| formula | symmetry | case | functional | result |
|---|---|---|---|---|
| C₁₇H₁₅As₃OS | P1̄, triclinic | - | ML-r2SCAN+rVV10 shifted to the HSE06 gap | birefringence at long wavelengths 0.28 |
| KCr₃S₅ | C2/m, monoclinic | at a temperature of 300 K | ML-DFT (r2SCAN) | frequency below which heat is carried (50%) 84.9 cm-1 |
| MgTi₂O₅(001)/BaH₂(001) junction | - | - | ML-r2SCAN+rVV10 | interface dipole 0.99 eV |
| BaAgAcSe₃ | P2₁/m, monoclinic | - | ML-DFT (r2SCAN) | hole polaron binding 52 meV |
| Ti₃Te₄ | P6₃/m, hexagonal | - | ML-DFT (r2SCAN) | vibrational free energy (600 K) -177 meV/atom |
| CsPaBr₆ | R3̄m, rhombohedral | - | ML-r2SCAN+rVV10 | distance to the next valence band 0.037 eV |
| K₅AgSb₂ | R3̄m, rhombohedral | - | ML-r2SCAN + SOC | valence spin splitting coefficient α 0.0000 eV Å |
| F₄H₄N₆ | Fdd2, orthorhombic | - | ML-r2SCAN+rVV10 shifted to the HSE06 gap | Abbe number 52.4 |
| P63/mmc Ti2GaC(0001) on Pnma YF3(010) | - | - | ML-r2SCAN+rVV10 | shortest distance across 2.07 Å |
| Al(100)/ZnAs(100) junction | - | - | ML-r2SCAN+rVV10 | interface dipole -0.52 eV |
| GaTaF6 | Fm-3m | - | ML-PBE0 | density 3.28 g/cm³ |
| BaYAuS₃ | P2₁/m, monoclinic | - | ML-r2SCAN+rVV10 | cohesive energy with spin-orbit coupling 5.07 eV/atom |
| Cu₄MnSi₂O₇ | C2, monoclinic | - | ML-r2SCAN shifted to the HSE06 gap | onset of direct absorption at 10 per μm 3.49 eV |
| Al₂TiV₃(PO₄)₆ | P1, triclinic | - | ML-r2SCAN+U | elastic constant (C13) 107 GPa |
| Ni₂VTe₃ | P2₁/m, monoclinic | - | ML-r2SCAN+rVV10 | Poisson ratio 0.251 |
| LuScSn₆Bi₆As₇ | Cm, monoclinic | - | ML-DFT (r2SCAN) | elastic constant (C12) 32 GPa |
| La₂MoO₆ | R3̄, rhombohedral | - | ML-DFT (r2SCAN) | refractive index 2.18 |
| ordered LiGa₀.₇₅Al₀.₂₅Sn | P4̄m2, tetragonal | - | ML-DFT (PBEsol) | Young's modulus 79 GPa |
| Ti2Al4VZn3Pt10 | P4/mmm | - | ML-DFT (r2SCAN) | rms Fermi velocity 4.58 ×10⁵ m/s |
| Sc2Rh4InB3 | P-4m2 | - | ML-DFT (r2SCAN) | wavelength (dip in reflectance) 513 nm |
| Li2PoS3 | P21/c | - | ML-DFT (r2SCAN) | mean phonon frequency 188 cm-1 |
| HoAs₃ | I4/mmm, tetragonal | - | ML-DFT (r2SCAN) | interband ε2 (1 eV) 25.6 |
| CuI (copper iodide) | P4₂/ncm, tetragonal | (1 0 0)-oriented surface, from the bulk band edges | ML-r2SCAN+rVV10 | electron affinity 3.20 eV |
| Mn₂Sn₄MoPd₂ | Cm, monoclinic | - | ML-DFT (r2SCAN) | bulk over shear modulus 2.39 |